Surrogate-model predictions

Q: What does estimated HSE06 give for one Lu atom in place of a host B atom with one Na atom in an interstitial position as its nearest neighbour in cubic BN (remark: shallow levels aren't counted)?
A: The 0/-1 transition level relative to the CBM (downward) is 0.18 eV.

Q: What does ML-estimated HSE06 give for the Sc_Ga-Fe_i complex in InGaZnO4 (P2/m) (an ordered alloy)?
A: The binding energy (positive if they attract) (Sc_Ga(0) + Fe_i(+2) → Sc_Ga–Fe_i(+2)) is 0.19 eV.